compound	theory	predicted second layer's gap [eV]
In0.8125Al0.0625Ga0.125Sb/In0.9375Ga0.0625As0.5Sb0.5 heterojunction, strained to CdTe (001)	ML-HSE06 + SOC	0.077
In0.75Ga0.25As0.8125Sb0.1875/In0.5625Al0.4375As0.6875Sb0.3125 heterojunction, strained to InAs0.4375P0.5625 (001)	ML-HSE06 + SOC	0.92
Cd0.8125Mg0.1875Te/Hg0.1875Cd0.8125Te heterojunction, strained to CdTe (001)	ML-HSE06 + SOC	0.90
Al0.625Ga0.375Sb/AlSb heterojunction, strained to GaSb (110)	ML-HSE06 + SOC	1.42
GaAs0.4375Sb0.5625/AlP0.1875Sb0.8125 heterojunction, strained to GaAs (001)	ML-HSE06 + SOC	0.82
In0.375Ga0.625As0.3125P0.6875/GaP0.8125Sb0.1875 on Ge(110)	ML-HSE06 + SOC	1.57
ZnS0.375Te0.625/In0.875Ga0.125P heterojunction, strained to InP (001)	ML-HSE06 + SOC	1.35
In0.5Ga0.5Sb/InAs heterojunction, strained to GaSb (001)	ML-HSE06 + SOC	0.251